The (22-43) surface of Hf3O in R-3m was studied in ML-DFT-PBEsol, where its work function equals 3.69 eV.
CrGeNb4(001) in Pmma, orthorhombic was studied in ML-DFT-r2SCAN, where its work function equals 4.34 eV.
Al9BaIr2(11-20) in P6/mmm, hexagonal was studied in ML-DFT-r2SCAN, where its work function equals 4.04 eV.
The (011) surface of Lu2Ni2Zn in Immm was studied in ML-DFT-r2SCAN, where its work function equals 3.22 eV.